ML estimates for known or invented materials.

## orthorhombic Ca2BN2F [#62], at a temperature of 300 K
ML-r2SCAN results
lattice thermal diffusivity: 2.06 mm²/s

## tetragonal BaMgSbI [#82]
ML-r²SCAN+rVV10 results
electron mass (in the ab plane): 0.37 m_e

## CoIrF6 [R-3]
ML-r²SCAN+U and HSE06 results
highest polar longitudinal frequency: 653 cm-1

## hexagonal TaZrMn4 [#186]
ML-r2SCAN results
volume: 15.1 Å³ per atom